Output of a DFT surrogate for real and hypothetical materials:

At the ML-r2SCAN level, triclinic ThMg6Sn3O14 in P-1, #2 shows a clamped-ion dielectric permittivity ε(∞) of 3.57.
At the ML-r2SCAN level, trigonal Ca3Al3TaGe2O14 in P321, #150 shows a clamped-ion dielectric permittivity ε(∞) of 3.23.
At the ML-HSE06 level, trigonal magnesium orthostannate in P-3m1, #164 shows a clamped-ion dielectric permittivity ε(∞) of 3.12.
According to ML-HSE06, monoclinic C20H14BN in P21, #4 has a clamped-ion dielectric permittivity ε(∞) of 3.29.